Rough figures, taken from calculations and perturbed at random

formula & symmetry & case & functional & remark & result \\
\hline
GaP & F-43m & 0 state of Mn interstitial, zinc-blende, unpaired electrons: 3 & approximate r2SCAN & - & migration barrier (in all three dimensions) 0.8 eV \\
zinc-blende GaAs & - & B in interstitial configuration, q = +1 & approximate r2SCAN & - & hopping barrier for long-range diffusion (in all three dimensions) 0.83 eV \\
MgO & - & Ge interstitial in the 0 charge state, rock-salt & approximate r2SCAN & - & migration barrier (within the (1 1 1) plane) 0.41 eV \\
Al2O3 & R-3c & vacancy-mediated nitrogen diffusion, corundum, on O's site, paired with a vacancy of O, charge -1 & approximate HSE06 & At the highest saddle the closed shell isn't the lowest electronic state & rate-limiting migration barrier (in all three dimensions) 5.53 eV \\